Q: What does ML-r2SCAN give for Cu3Ba7As2 (Cmmm, orthorhombic)?
A: The ε2^inter(2 eV) is 7.8.

Task: estimate the ML-r2SCAN result for GaPd3Ca2As4 (P-4m2, tetragonal).
Answer: ε2^inter(2 eV) 10.9

Task: estimate the ML-r2SCAN result for CuIn2AsP2 (I-4m2).
Answer: ε2^inter(2 eV) 6.9

Task: estimate the ML-r2SCAN result for Au6CuPd5 (Immm, orthorhombic).
Answer: ε2^inter(2 eV) 15.1

Task: estimate the ML-r2SCAN result for TcV2 (Cmmm, orthorhombic).
Answer: ε2^inter(2 eV) 33.3

Q: What does ML-r2SCAN give for Ga4ZnPt3Ba2 (P-4m2, tetragonal)?
A: The ε2^inter(2 eV) is 16.5.

Q: What does ML-r2SCAN give for Ca4PdGa3 (Pmm2)?
A: The ε2^inter(2 eV) is 11.8.

Task: estimate the ML-r2SCAN result for Ni2CuAuPd (P4/mmm).
Answer: ε2^inter(2 eV) 17.1

Q: What does ML-r2SCAN give for Zr4InN2 (Cmcm)?
A: The ε2^inter(2 eV) is 17.5.

Q: What does ML-r2SCAN give for Sn8Fe4ZnCaSr2 (P-1, triclinic)?
A: The ε2^inter(2 eV) is 19.8.

Q: What does ML-r2SCAN give for C15 Rh2Sm?
A: The ε2^inter(2 eV) is 26.3.

Task: estimate the ML-r2SCAN result for RhPd2Ge (P63/mmc, hexagonal).
Answer: ε2^inter(2 eV) 21.1

Q: What does ML-r2SCAN give for Ag5IrSc6 (Cmmm, orthorhombic)?
A: The ε2^inter(2 eV) is 7.4.

Q: What does ML-r2SCAN give for Sr3Sn2Ge2 (Immm)?
A: The ε2^inter(2 eV) is 7.3.

Task: estimate the ML-r2SCAN result for AlAu3 (I4/mmm, tetragonal).
Answer: ε2^inter(2 eV) 13.6

Task: estimate the ML-r2SCAN result for BaTaPd2 (P4/mmm).
Answer: ε2^inter(2 eV) 14.3